Surrogate-model predictions

compound, symmetry, system, functional, result
diamond-cubic Ge, Fd-3m, Zn on Ge's site next to interstitial K, surrogate HSE06, E_bind (positive = bound) for neutral pair from neutral constituents 1.46 eV
monoclinic zirconia, -, Ba substituting for Zr complexed with interstitial Co, ML-HSE06, E_bind (positive = bound) for (Ba_Zr-Co_i)⁻³ from Ba_Zr⁻² + Co_i⁻¹ 0.15 eV
alpha-calcium fluoride, -, C substituting for F complexed with W substituting for Ca, ML-HSE06, E_bind (positive = bound) for (C_F-W_Ca)⁻¹ from C_F⁻² + W_Ca⁺¹ 3.47 eV
silicon, -, substitutional Pt dopant complexed with interstitial Ni, ML-estimated HSE06, E_bind (positive = bound) for (Pt_Si-Ni_i)⁻¹ from Pt_Si⁻¹ + Ni_i⁰ 0.55 eV
HfO2, Pca21, O on Hf's site next to interstitial Mn, surrogate HSE06, E_bind (positive = bound) for (O_Hf-Mn_i)⁻² from O_Hf⁻² + Mn_i⁰ 2.97 eV
rutile titanium dioxide, -, Be substituting for Ti complexed with Li substituting for Ti, ML-predicted HSE06, E_bind (positive = bound) for neutral pair from neutral constituents 1.04 eV
zircon-type hafnium silicate, -, Ge substituting for Si complexed with a Hf-site vacancy, ML-HSE06, E_bind (positive = bound) for neutral pair from neutral constituents 0.34 eV
zinc-blende SiGe, F-43m, "C on Si's site next to interstitial vanadium (V, which isn't a vacancy), an ordered alloy", ML-estimated HSE06, E_bind (positive = bound) for neutral pair from neutral constituents 0.45 eV
quartz (silica), "P3221, no. 154", Ag substituting for Si complexed with Fe substituting for Si, ML-estimated HSE06, E_bind (positive = bound) for (Ag_Si-Fe_Si)⁻² from Ag_Si⁻¹ + Fe_Si⁻¹ 0.37 eV
beta-Ga2O3, C2/m, Sc on Ga's site next to Sn on Ga's site, ML-HSE06, "E_bind (positive = bound) for n-type limit, E_F = E_c 0 eV"
bromellite (beryllium oxide), -, Ag substituting for Be complexed with interstitial Cl, ML-estimated HSE06, E_bind (positive = bound) for (Ag_Be-Cl_i)⁰ from Ag_Be⁻¹ + Cl_i⁺¹ 1.57 eV
alpha-alumina, -, N substituting for O complexed with Sn substituting for Al, ML-predicted HSE06, E_bind (positive = bound) for (N_O-Sn_Al)⁺¹ from N_O⁰ + Sn_Al⁺¹ 0.31 eV
bixbyite indium oxide, "Ia-3, no. 206", Be substituting for In complexed with Ga substituting for In, ML-predicted HSE06, E_bind (positive = bound) for (Be_In-Ga_In)⁰ from Be_In⁰ + Ga_In⁰ 0.12 eV
diamond (carbon), -, substitutional Ag dopant complexed with a substitutional Sb dopant, surrogate HSE06, E_bind (positive = bound) for neutral pair from neutral constituents 6.95 eV
magnesium oxide, -, Al substituting for Mg complexed with Hf substituting for Mg, ML-estimated HSE06, E_bind (positive = bound) for (Al_Mg-Hf_Mg)⁺² from Al_Mg⁺¹ + Hf_Mg⁺¹ -0.3 eV
β-silicon nitride, -, P substituting for N complexed with interstitial Li, surrogate HSE06, E_bind (positive = bound) for (P_N-Li_i)⁻¹ from P_N⁰ + Li_i⁻¹ 1.07 eV
C-type yttrium oxide, -, Cl substituting for O complexed with an O-site vacancy, ML-estimated HSE06, E_bind (positive = bound) for (Cl_O-V_O)⁻¹ from Cl_O⁻¹ + V_O⁰ 0.38 eV
zinc-blende CdTe, F-43m, Cl on Te's site next to interstitial O, ML-predicted HSE06, E_bind (positive = bound) for neutral pair from neutral constituents 0.42 eV
gallium arsenide, -, Cu substituting for Ga complexed with Ti substituting for Ga, surrogate HSE06, E_bind (positive = bound) for (Cu_Ga-Ti_Ga)⁰ from Cu_Ga⁻¹ + Ti_Ga⁺¹ 0.38 eV
4H-silicon carbide, "P63mc, no. 186", Cl substituting for C complexed with Sn substituting for Si, estimated HSE06, E_bind (positive = bound) for (Cl_C-Sn_Si)⁺³ from Cl_C⁺³ + Sn_Si⁰ 0.02 eV
ordered Hf0.5Zr0.5O2, "Pc, no. 7", "Mn substituting for Zr complexed with Ta substituting for Hf, ordered mixed crystal", estimated HSE06, E_bind (positive = bound) for neutral pair from neutral constituents 2.99 eV
IGZO, "P2/m, no. 10", "I substituting for O complexed with P substituting for Ga, ordered mixed crystal", ML-estimated HSE06, E_bind (positive = bound) for (I_O-P_Ga)⁺³ from I_O⁺¹ + P_Ga⁺² -0.86 eV
antiferrodistortive strontium titanate, -, P substituting for Sr complexed with Zr substituting for Sr, ML-predicted HSE06, E_bind (positive = bound) for (P_Sr-Zr_Sr)⁻¹ from P_Sr⁻¹ + Zr_Sr⁰ 0.46 eV
2H-tungsten disulfide, "P63/mmc, no. 194", Se substituting for S complexed with interstitial Cr, ML-HSE06, E_bind (positive = bound) for neutral pair from neutral constituents 0.03 eV